| formula | method | remark | electron barrier [eV] |
|---|---|---|---|
| tetragonal CoPt(100) contact on cubic RuSi(100) | ML-r²SCAN+rVV10 with HSE06 band edges | this method failed a lab check | 0.4 |
| hexagonal NbN(10-10) contact on cubic ZnS(110), lattice match 2 | ML-r²SCAN+rVV10 with HSE06 band edges | this method failed a lab check | 2.2 |
| face-centered cubic Pt(111) contact on tetragonal Ba2CaWO6(001) | ML-r²SCAN+rVV10 with HSE06 band edges | this method failed a lab check | 1.6 |
| hexagonal WN(0001) contact on cubic CoAl2O4(100) | ML-r²SCAN+rVV10 with HSE06 band edges | this method failed a lab check | 2.7 |
| hexagonal NiAs(10-10) contact on rhombohedral KPrTe2(10-14), lattice match 2 | ML-r²SCAN+rVV10 with HSE06 band edges | this method failed a lab check; 4f levels left out | 0.9 |
| orthorhombic Ag3Sn(100) contact on orthorhombic BaMgF4(010) | ML-r²SCAN+rVV10 with HSE06 band edges | this method failed a lab check | 3.4 |
| CuAu-type NbIr(101) contact on cubic ZnGa2O4(111) | ML-r²SCAN+rVV10 with HSE06 band edges | this method failed a lab check | 0.2 |
| face-centered cubic Au(110) contact on cubic CsPbBr3(100) | ML-r²SCAN+rVV10 with HSE06 band edges | this method failed a lab check | 0.6 |